Machine-learning estimates (not simulated directly)

ML-DFT-r2SCAN run on Zr3Ta2GeB8 in #187 finished: r2SCAN plasma frequency = 3.83 eV
ML-DFT-r2SCAN run on a-HfO2/W3In interface (remark: a learned potential made the glass; this method failed a lab check) finished: effective work function = 4.01 eV
ML-DFT-r2SCAN run on ScPd5Al2 in P4/mmm finished: plasma energy ħω_p = 4.29 eV
ML-r2SCAN+rVV10 run on P11H9N3O in #2 finished: m_h* = 4.1 mₑ
ML-DFT-r2SCAN run on BaHfAs2 in P63/mmc finished: predicted band-gap energy = 0.00 eV
an ML model of the study of a defect (r2SCAN, against HSE06's band edges) run on pyrite-type SiN2, Se_N (remark: further charges may be stable) finished: defect formation energy E_f (E_F at midgap, most favorable chemical potentials) = 7.52 eV
ML-DFT-HSE06 run on Ni2MoO6 in #1 finished: predicted band-gap energy = 2.08 eV
ML-r2SCAN with HSE06's shift run on amorphous Hf69Mg21Ta10 oxide (remark: a learned potential made the glass; this method failed a lab check) finished: predicted optical band gap (Tauc) = 5.22 eV